Values estimated by a neural network (not calculations)

Calculations on Y<sub>2</sub>AuGe (space group Amm2, orthorhombic) with ML-DFT (r2SCAN) yield an E<sub>coh</sub> with spin-orbit coupling of 4.9 eV per atom.
With ML-DFT (r2SCAN), we obtain for ordered Zr<sub>0.5</sub>Ti<sub>0.5</sub>S<sub>2</sub> (space group Cmmm, orthorhombic) an E<sub>coh</sub> with spin-orbit coupling of 5.3 eV per atom.
Calculations on InBi<sub>3</sub> (space group Cmmm, orthorhombic) with ML-r2SCAN+rVV10 yield an E<sub>coh</sub> with spin-orbit coupling of 2.1 eV per atom.
With ML-DFT (r2SCAN), we obtain for ZrMn<sub>4</sub>Pd (space group F-43m, cubic) an E<sub>coh</sub> with spin-orbit coupling of 3.9 eV per atom.
Calculations on NaMg<sub>4</sub>Ti (space group Pmma, orthorhombic) with ML-r2SCAN+rVV10 yield an E<sub>coh</sub> with spin-orbit coupling of 2.1 eV per atom.
Calculations on Ba<sub>2</sub>RhIn<sub>7</sub> (space group P-4m2, tetragonal) with ML-DFT (r2SCAN) yield an E<sub>coh</sub> with spin-orbit coupling of 3.0 eV per atom.
Calculations on LiPd<sub>2</sub>Al<sub>4</sub> (space group R-3m, rhombohedral) with ML-DFT (r2SCAN) yield an E<sub>coh</sub> with spin-orbit coupling of 4.1 eV per atom.
With ML-DFT (r2SCAN), we obtain for SrPd<sub>2</sub>Bi (space group Pna2<sub>1</sub>, orthorhombic) an E<sub>coh</sub> with spin-orbit coupling of 3.5 eV per atom.
With ML-DFT (r2SCAN), we obtain for Pd2Zr3Co (space group Cmmm) an E<sub>coh</sub> with spin-orbit coupling of 5.4 eV per atom.
Calculations on Ca<sub>2</sub>BiAuSe<sub>5</sub> (space group Cmc2<sub>1</sub>, orthorhombic) with ML-r2SCAN+rVV10 yield an E<sub>coh</sub> with spin-orbit coupling of 3.7 eV per atom.
With ML-DFT (r2SCAN), we obtain for Al<sub>4</sub>CrInIr<sub>5</sub> (space group P4/mmm, tetragonal) an E<sub>coh</sub> with spin-orbit coupling of 5.5 eV per atom.
Calculations on Zn<sub>2</sub>Ni<sub>5</sub>Ir (space group Amm2, orthorhombic) with ML-DFT (r2SCAN) yield an E<sub>coh</sub> with spin-orbit coupling of 4.1 eV per atom.
Calculations on Na<sub>12</sub>Cd<sub>3</sub>InI<sub>7</sub>Br<sub>12</sub> (space group Pmn2<sub>1</sub>, orthorhombic) with ML-r2SCAN+rVV10 yield an E<sub>coh</sub> with spin-orbit coupling of 2.7 eV per atom.
Calculations on ZrPd<sub>11</sub> (space group Immm, orthorhombic) with ML-DFT (r2SCAN) yield an E<sub>coh</sub> with spin-orbit coupling of 4.6 eV per atom.
With ML-DFT (r2SCAN), we obtain for CoCuGeIr<sub>2</sub> (space group R3m, rhombohedral) an E<sub>coh</sub> with spin-orbit coupling of 5.1 eV per atom.
With ML-r2SCAN+rVV10, we obtain for Pb<sub>3</sub>O<sub>2</sub>(TeO<sub>3</sub>) (space group Cmc2<sub>1</sub>, orthorhombic) an E<sub>coh</sub> with spin-orbit coupling of 3.6 eV per atom.
With ML-DFT (r2SCAN), we obtain for YMg<sub>2</sub>Au<sub>4</sub>Zn (space group R-3m, rhombohedral) an E<sub>coh</sub> with spin-orbit coupling of 3.5 eV per atom.
With ML-r2SCAN+rVV10, we obtain for CsNiAuSe2 (space group Cmme) an E<sub>coh</sub> with spin-orbit coupling of 3.6 eV per atom.
With ML-r2SCAN+rVV10, we obtain for Cs<sub>8</sub>Cu<sub>4</sub>SnBr<sub>14</sub> (space group P1, triclinic) an E<sub>coh</sub> with spin-orbit coupling of 3.0 eV per atom.
Calculations on HfTi<sub>2</sub>Pt (space group Immm, orthorhombic) with ML-DFT (r2SCAN) yield an E<sub>coh</sub> with spin-orbit coupling of 5.8 eV per atom.
Calculations on Ti2Mn5Al5Co3Ir5 (space group Cmmm) with ML-DFT (r2SCAN) yield an E<sub>coh</sub> with spin-orbit coupling of 5.1 eV per atom.
Calculations on FLaNi<sub>4</sub>Sn<sub>2</sub> (space group P-6m2, hexagonal) with ML-DFT (r2SCAN) yield an E<sub>coh</sub> with spin-orbit coupling of 4.4 eV per atom.
Calculations on Ca<sub>4</sub>AuSb<sub>3</sub> (space group Pnma, orthorhombic) with ML-DFT (r2SCAN) yield an E<sub>coh</sub> with spin-orbit coupling of 3.5 eV per atom.
With ML-DFT (r2SCAN), we obtain for Pt<sub>8</sub>Rh<sub>3</sub>Ni<sub>2</sub> (space group Cmmm, orthorhombic) an E<sub>coh</sub> with spin-orbit coupling of 5.1 eV per atom.